Crystal & Space group & Case & Theory & Thermal diffusivity due to phonons [mm²/s] \\
\hline
SrBe2N2 & I4/mcm & at 300 K & ML-r2SCAN meta-GGA & 7.3 \\
SiSeF8 & P31c, #159 & at 300 K & ML-r2SCAN meta-GGA & 0.47 \\